Learned estimates of DFT results for possibly hypothetical materials (not calculations):

We ran ML-HSE06+SOC on In0.125Ga0.875Sb/In0.75Al0.25As0.9375Sb0.0625 on GaSb(001) (remark: this method failed a lab check) and found that its electron barrier from the first layer into the second is -0.52 eV.
When the InP$_{0.5625}$As$_{0.4375}$/In$_{0.8125}$Al$_{0.1875}$As$_{0.875}$Sb$_{0.125}$ interface on InP(001) is calculated with ML-HSE06+SOC (remark: this method failed a lab check), the electron barrier from the first layer into the second is 0.00 eV.